{"formula": "melt-quenched amorphous Al0.48Si0.37Y0.15O1.69", "xc": "ML-DFT-r2SCAN", "remark": "a learned potential made the glass", "formation energy [eV/atom]": -3.15}
{"formula": "melt-quenched amorphous Se0.84Si0.11S0.05", "xc": "ML-r²SCAN+D3", "remark": "a learned potential made the glass", "formation energy [eV/atom]": -0.07}